Estimated by a model fitted to DFT

With ML-predicted DFT-HSE06, we obtain for B on La's site next to interstitial H in hexagonal La2O3 [P-3m1] a binding energy Eb (> 0 is attractive) for neutral defects of 1.42 eV.
Calculations on the Nb-Se pair (Nb_Zr–Se_O) in baddeleyite (zirconia) with estimated DFT-HSE06 yield a binding energy Eb (> 0 is attractive) for Nb_Zr⁻ + Se_O⁰ → (Nb_Zr–Se_O)⁻ of 0.46 eV.
Calculations on the Zn-Zn pair (Zn_Ge–Zn_Ge) in zinc-blende Si0.5Ge0.5 (an ordered alloy) with ML-estimated DFT-HSE06 yield a binding energy Eb (> 0 is attractive) for Zn_Ge²⁻ + Zn_Ge²⁻ + 3 h⁺ → (Zn_Ge–Zn_Ge)⁻ of -0.17 eV.
With ML-DFT-HSE06, we obtain for Sn on Al's site next to a vacancy of N in wurtzite AlN [P63mc] (remark: shallow levels aren't counted) an ε(2−/3−) − Ev of 5.38 eV.
Calculations on diffusion of interstitial Si in θ-alumina (q=+2) with surrogate DFT-r2SCAN yield a migration barrier of 0.91 eV.
With ML-DFT-HSE06, we obtain for the Al-Fe pair (Al_Ga–Fe_Ga) in β-gallium oxide [C2/m, monoclinic] (remark: shallow levels aren't counted) an ε(+/0) − Ev of 0.67 eV.
With ML-predicted DFT-HSE06, we obtain for the Y-N pair (Y_Ga–N_i) in gallium nitride a binding energy Eb (> 0 is attractive) for Y_Ga⁰ + N_i⁻ → (Y_Ga–N_i)⁻ of 0.52 eV.
Calculations on F on O's site next to Mg on Sn's site in rutile SnO2 [P42/mnm] with estimated DFT-HSE06 yield a binding energy Eb (> 0 is attractive) for neutral defects of 3.07 eV.